Machine-learning estimates, not calculations

* Im-3m Mo(111) on a R-3m SrUO4(01-12) substrate: ML-estimated r2SCAN+rVV10 (remark: this method failed a lab check: work of separation) work of separation 2.27 J/m²